compound, space group, case, theory, result
AgCd₂InS₄, I-4, temperature: 300, ML-DFT-r2SCAN, "average lattice thermal conductivity κL at 300 K without isotope scattering (Boltzmann transport equation, r2SCAN) 1.92 W/m-K"
Li₄MgZr₃N₆, R-3m, at a temperature of 300 K, ML-DFT-r2SCAN, monoisotopic lattice thermal conductivity 10.0 W/m-K
ScSbO4, P-1, -, ML-DFT-r2SCAN, "average lattice thermal conductivity κL at 300 K without isotope scattering (Boltzmann transport equation, r2SCAN) 10.5 W/m-K"
Mn₃AlAs₃, C222₁, at a temperature of 300 K, ML-r2SCAN+rVV10, monoisotopic lattice thermal conductivity 2.92 W/m-K
BaZrTeO₆, P-31c, -, ML-DFT-r2SCAN, "average lattice thermal conductivity κL at 300 K without isotope scattering (Boltzmann transport equation, r2SCAN) 3.9 W/m-K"
RbZnP₃O₉, R32, temperature: 300, ML-DFT-r2SCAN, "average lattice thermal conductivity κL at 300 K without isotope scattering (Boltzmann transport equation, r2SCAN) 1.40 W/m-K"
Sc3GeBiTe7, Cc, -, ML-r2SCAN+D4, "average lattice thermal conductivity κL at 300 K without isotope scattering (Boltzmann transport equation, r2SCAN) 1.05 W/m-K"
Ba₂ZnSi₂O₇, C2/c, -, ML-DFT-r2SCAN, "average lattice thermal conductivity κL at 300 K without isotope scattering (Boltzmann transport equation, r2SCAN) 3.20 W/m-K"
Pb₂Fe₂O₅, Imma, at a temperature of 300 K, ML-r2SCAN+U, monoisotopic lattice thermal conductivity 1.51 W/m-K
AgTiVO₅, I-43m, at a temperature of 300 K, ML-DFT-r2SCAN, monoisotopic lattice thermal conductivity 1.49 W/m-K
YAu₂S₂, I4₁/amd, at a temperature of 300 K, ML-r2SCAN+rVV10, monoisotopic lattice thermal conductivity 2.04 W/m-K
CuGa2O4, Imma, at 300 K, ML-r2SCAN+U, monoisotopic lattice thermal conductivity 24.0 W/m-K